Fr2PdH6 in Fm-3m, (111) surface, from the bulk band edges
functional: ML-r2SCAN meta-GGA
ionization energy: 4.99 eV

alumina in C2/m, Mg dopant on an Al site, optimal growth conditions for forming the defect
functional: ML-r2SCAN with HSE06 band edges
remark: further charges may be stable
formation energy with Fermi level in mid gap: -0.10 eV

Si13Ge7Te73Se7 glass
functional: ML-r2SCAN+rVV10
remark: a learned potential made the glass
Young's modulus: 17.6 GPa

Cr2TaRu3 in Cmmm, (010) surface
functional: ML-r2SCAN meta-GGA
work function: 4.59 eV

Nb2MnSi2 in Immm
functional: ML-r2SCAN+rVV10
shear modulus: 120 GPa

Rh7AsP3 in R3m
functional: ML-r2SCAN meta-GGA
plasma frequency: 4.06 eV

Ir2NbGa in I4/mmm
functional: ML-r2SCAN meta-GGA
plasma frequency: 3.68 eV

Sb18S6Te76 glass
functional: ML-r2SCAN+rVV10
remark: a learned potential made the glass
formation energy: 0.06 eV/atom

InGaAl2S4 in I422, Al-on-Ga antisite defect, optimal growth conditions for forming the defect
functional: ML-r2SCAN with HSE06 band edges
remark: further charges may be stable
formation energy with Fermi level in mid gap: 0.74 eV

Al5GaGe3S4 in P3m1
functional: ML-r2SCAN meta-GGA
formation energy: -0.64 eV per atom

amorphous Si68Ca23Mg9 oxynitride with 26% N
functional: ML-r2SCAN meta-GGA
remark: a learned potential made the glass
static dielectric constant: 8.1

ZrP2S6 in C2/m, (101) surface
functional: ML-r2SCAN+rVV10
surface energy: 0.21 J/m²

Pt(111)/MoSi-terminated Mo5Si3(110) interface
functional: ML-r2SCAN+rVV10
remark: this method failed a lab check
work of separation: 4.95 J/m²

ZrSiTe contact to single-layer ZrSe2
functional: ML-r2SCAN+rVV10
unrelaxed work of separation: 0.27 J/m²

Si0.89Zr0.11O1.063N0.624 glass
functional: ML-r2SCAN with HSE06's shift
remark: a learned potential made the glass; this method failed a lab check
predicted Tauc gap: 4.06 eV

ScTi4N in C2/c
functional: ML-r2SCAN meta-GGA
shear modulus: 63 GPa

Ar(111) covered by Al4CO4(110)
functional: ML-r2SCAN+rVV10 with HSE06 band edges
valence offset (film less substrate): 3.91 eV

Sm3Au3Bi4 in I-43d, Er dopant on a Bi site, optimal growth conditions for forming the defect
functional: ML-r2SCAN+rVV10 with HSE06 band edges
remark: further charges may be stable
formation energy with Fermi level in mid gap: 2.47 eV

amorphous Si78In17Ta5 oxide
functional: ML-r2SCAN with HSE06's shift
remark: a learned potential made the glass; this method failed a lab check
predicted Tauc gap: 5.01 eV

Sc3Pd4 in Cmmm
functional: ML-r2SCAN meta-GGA
bulk modulus: 122 GPa

K2PdCdSe2S2 in P-1, temperature: 300
functional: ML-r2SCAN meta-GGA
mean lattice thermal conductivity with one isotope of each element at 300 K by the Boltzmann equation in r2SCAN: 0.83 W/(m K)

Ga36Te64 glass
functional: ML-r2SCAN+rVV10
remark: a learned potential made the glass
formation energy: -0.23 eV/atom

Pt3Sn on AlSb(001)
functional: ML-r2SCAN meta-GGA
interface energy: -0.84 J/m²

potassium tetraperoxotantalate in I-42m
functional: ML-r2SCAN meta-GGA
bulk modulus: 41.5 GPa